compound; method; remark; electron barrier from the first layer into the second [eV]
β-AlGaO3/β-Al1.5In0.25Ga0.25O3 heterojunction on a (001) β-Al0.75Ga1.25O3 substrate; an ML model of a dielectric-dependent hybrid with spin–orbit coupling; this method failed a lab check; -0.08